Learned estimates of DFT results for materials that may not exist (not calculations).

ML-r2SCAN+rVV10 gives 2L-SiClP2S6 (remark: this method failed a lab check) a separation work of 0.221 J/m^2.